formula & space group & case & method & remark & result \\
\hline
amorphous Sn54Mg46 oxide & - & - & ML-r²SCAN+rVV10 & a learned potential made the glass & formation energy -2.19 eV/atom \\
tetragonal dicesium manganese tetrachloride (Cs2MnCl4) & I4/mmm, no. 139 & - & ML-r²SCAN+U+rVV10 & - & bulk modulus 23.3 GPa \\
Ti3Fe in contact with SiO2 & - & - & ML-r2SCAN & a learned potential made the glass; this method failed a lab check & effective work function 3.69 eV \\
InAs0.5625P0.4375/Zn0.9375Mg0.0625Se0.0625Te0.9375 grown on In0.75Al0.25As(001) & - & - & ML-HSE06 + spin-orbit coupling & this method failed a lab check & electron barrier from the first layer into the second 1.29 eV \\
Al & I4/mmm & dilute Mg solute & ML-r2SCAN & - & heat of solution from its element 0.28 eV \\
orthorhombic BaHgSnS4 & Ama2, no. 40 & - & ML-r²SCAN+rVV10 & - & hole mass 1.24 m_e \\
Ge/Si0.3125Ge0.6875 on Si0.875Sn0.125(001) & - & - & ML-HSE06 + spin-orbit coupling & this method failed a lab check & hole barrier from the first layer into the second 0.34 eV \\
BaPt2In3 & C2/m & - & ML-r2SCAN & - & plasma frequency 3.43 eV \\
hexagonal LuWHf4 & P6/mmm, no. 191 & - & ML-HSE06 & - & predicted band gap 0.00 eV \\
amorphous Mo34Si38W18Ni10 & - & - & ML-r2SCAN & a learned potential made the glass & density 9.61 g/cm³ \\
rhombohedral Sr2SbI & R-3m, no. 166 & (0001) slab & ML-r2SCAN & - & ionization potential 4.38 eV \\
In5AlO4 & R3m & (0001) surface & ML-r2SCAN & - & surface energy 0.24 J/m2 \\
orthorhombic Ce4As3Se & Pmmm, no. 47 & - & ML-r²SCAN+rVV10 & - & shear modulus 44.2 GPa \\
monoclinic Ti2RhIrAs2 & Pm, no. 6 & H interstitial defect, optimal growth conditions for forming the defect & ML-r²SCAN with HSE06 band edges & further charges may be stable & formation energy with Fermi level in mid gap 1.86 eV \\
monoclinic Ni5Ge3 & C2/c, no. 15 & neutral Ge-site vacancy, germanium-rich environment & ML-r2SCAN & - & formation energy 1.52 eV \\
Si3N4(0001) (β-silicon nitride type)/Pd(111) interface & - & - & ML-r²SCAN+rVV10 & this method failed a lab check & work of separation 2.27 J/m² \\